Surrogate-model predictions (not first-principles results)

Calculations on the interface between Rh(111) and ZnWO4(010) with ML-r2SCAN+rVV10 with HSE06 band edges yield an n-type Schottky barrier height of 0.81 eV. Calculations on La2Si2O7 (lanthanum pyrosilicate) (P-1, triclinic) with ML-HSE (remark: without LO-TO splitting) yield an ω_max(Γ) of 1045 1/cm. With ML-r2SCAN+rVV10, we obtain for BeCd9Te9Se (P-1, triclinic) (for T = 300 K) a monoisotopic lattice thermal conductivity of 2.28 W/m·K. With ML-r²SCAN, we obtain for Y11Ga20SbO48 (10-1) (C2, monoclinic) a surface energy per unit area of 1.27 J/m².